Formula, Space group, Method, Rigidity modulus [GPa]
Y14Sc14Te2Rh21Au2, Pm, ML-r²SCAN, 35.5